Output of a DFT surrogate for real and hypothetical materials

compound & space group & system & theory & result \\
\hline
SrCaCr2Se3S2 & R-3m & (01-12) surface & ML-r2SCAN+rVV10 & estimated surface gap 0.68 eV \\
Cs2WCl4F2 & C2/m & - & ML-r2SCAN+rVV10 shifted to the HSE06 gap & limiting efficiency of a 0.5-micrometre-thick solar cell based on the direct absorption spectrum 1.9 % \\
LiRh3Zn4 & I4/mmm & - & ML-DFT (r2SCAN) & crystal density 9.2 g/cm3 \\
Sn3P4 & P-43m & - & ML-DFT (r2SCAN) & estimated dE_g/d ln V 0.94 eV \\